Machine-learning estimates, not calculations

1. trigonal AgScSe2 (10-10)/tetragonal CuPN2 (110) stack: ML-predicted r2SCAN+rVV10 separation work 1.1 J/m2
2. hexagonal Ru (10-10)/orthorhombic BaZnF4 (010) stack: ML-predicted r2SCAN+rVV10 (remark: this method failed a lab check: work of separation) separation work 0.64 J/m2
3. Rh (111)/HfGeO4 (112): ML-predicted r2SCAN+rVV10 (remark: this method failed a lab check: a work of adhesion's change between two substrates) ideal work of separation (W_sep) 2 J/m2
4. monoclinic ZrTe3 (001)/orthorhombic Nb2B3 (010) stack: ML-predicted r2SCAN+rVV10 separation work 2.12 J/m2
5. C2/m NbTe2(20-1) on C2/m CoGe(001): ML-predicted r2SCAN+rVV10 separation work 1.4 J/m2
6. cubic Nb3Pt (111)/hexagonal Mg (10-10) stack: ML-predicted r2SCAN+rVV10 separation work 2.74 J/m2
7. R-3m SrSn2As2(0001) on Fm-3m Al(111): ML-predicted r2SCAN+rVV10 separation work 0.68 J/m2
8. orthorhombic TiSi (001)/hexagonal Nb2GaC (0001) stack: ML-predicted r2SCAN+rVV10 separation work 4.04 J/m2